We used a machine-learned model to estimate what the named method would give for every value below; these are not calculations or measurements. Some random noise has been added.

For reference, the surrogate r²SCAN interfacial segregation energy (energy at the preferred interface site, taking the semiconductor interior as zero) for Ga at a site normally held by Ge at the interface of Ge(001) with an overlayer of Au (remark: an idealized interface) is about 0.0 eV.
Here the binding energy for neutral defects (positive if bound) for the Sc_Hf–Sr_Si center in HfSiO4 (I4_1/amd) is given by surrogate HSE as about 1.0 eV.
We consider Os(0001) deposited over an amount of H equivalent to 3/4 ML on Pt-terminated PtCoO2(0001) (remark: not checked against measurements), for which the surrogate r²SCAN separation energy per unit area (after relaxation, impurity kept on the side that minimizes the energy) is 2.5 J/m^2.
The predicted relaxed work of adhesion for Cu(001) bonded to rock salt-structured TaN(110) with N at a dose of 2.4e14 cm^-2 in between (remark: this method has passed no lab check, and failed one on pairs that react), using surrogate r2SCAN+rVV10, is about 2.7 J/m^2.
With the surrogate r²SCAN functional, the bulk-to-interface transfer energy (dopant energy at the best interface site minus that in the semiconductor) for the Al-on-Ge substitution at the interface between ScNi2 and Ge(110) (remark: an idealized interface) works out to 0.03 eV.
This section concerns the B2SnV cluster in diamond-cubic Ge (Fd-3m), whose total binding energy (fully separated minus clustered, neutral charge states throughout) in surrogate HSE is 0.8 eV.
The association energy (positive means attraction) for neutral defects obtained with surrogate HSE for Ni on Ge's site next to interstitial Cr in diamond-cubic Ge (Fd-3m) is 1.7 eV.
With the surrogate r²SCAN functional, the interfacial work of separation (both surfaces relaxed, impurity retained by the one that binds it more strongly) for Ga(010) bonded to NiSi2(110) with 4.9 atoms of Ti per square nanometre in between (remark: not checked against measurements) works out to 1.8 J/m^2.
We report the surrogate HSE interstitial-to-cluster binding energy for Ge containing the B_i defect attached to a monovacancy with two S substituted in its first shell (remark: all defects neutral) as 3.1 eV.
Surrogate HSE | the Sr_{Ge}-Ga_{Si} associate in zincblende SiGe (ordered alloy phase) | binding energy (positive if they attract) (between neutral defects) | 0.4 eV
Note on an indium–fluorine defect pair (In_Ge–F_i) in Ge: pairing energy (positive if bound) for neutral pair from neutral constituents with surrogate HSE is 0.88 eV.
If surrogate HSE is used for diamond cubic silicon containing a single Au interstitial attached to the Te2V complex, the resulting incremental binding energy (separate cluster and interstitial minus the combined complex, all neutral) is 4.10 eV.
With surrogate HSE, the binding energy (positive if they attract) (between neutral defects) for ruthenium on the silicon site next to nitrogen at an interstitial site in zircon-type ZrSiO4 is about 2.6 eV.
Question: For a pair made of a Sc atom occupying a Si lattice site and a Li atom occupying a Ge lattice site in zinc-blende SiGe (compositionally ordered alloy), what is the binding energy Eb (> 0 is attractive) for neutral pair from neutral constituents in surrogate HSE? Answer: 2.8 eV.
